LuNiSn4 in Cmmm by ML-DFT (r2SCAN) → cohesive energy 3.94 eV/atom
La4Ir3 in P4/m by ML-DFT (r2SCAN) → cohesive energy 6.04 eV/atom
LaPt4In in P4/mmm by ML-DFT (r2SCAN) → cohesive energy 5.68 eV/atom
LuIr3Ga2 in Imma by ML-DFT (r2SCAN) → cohesive energy 5.95 eV/atom
Nb3Ga2Mn in Cmmm by ML-DFT (r2SCAN) → cohesive energy 4.90 eV/atom
Bi7FeSb24Se48 in Cm by ML-r²SCAN+rVV10 → cohesive energy 3.03 eV/atom
Ag3VS4 in Pmn21 by ML-r²SCAN+rVV10 → cohesive energy 3.77 eV/atom
YCu8Ni3 in R3m by ML-DFT (r2SCAN) → cohesive energy 4.14 eV/atom
L21 Ni2MnIn by ML-DFT (r2SCAN) → cohesive energy 3.96 eV/atom
Sc8VO4(PO4)7 in I-42m by ML-DFT (r2SCAN) → cohesive energy 6.29 eV/atom
Ge2Te2Se in Cmc21 by ML-r²SCAN+rVV10 → cohesive energy 3.22 eV/atom
Cr5Rh6Ge in Immm by ML-DFT (r2SCAN) → cohesive energy 4.76 eV/atom
Ti2PdSn2 in C2/m by ML-DFT (r2SCAN) → cohesive energy 4.40 eV/atom
Sr2Au3Fe5 in Cmc21 by ML-DFT (r2SCAN) → cohesive energy 3.76 eV/atom
C18H28Cl4Ta4O10S2Al in P-1 by ML-r²SCAN+rVV10 → cohesive energy 4.94 eV/atom
CaGe4 in P-3m1 by ML-r²SCAN+rVV10 → cohesive energy 4.01 eV/atom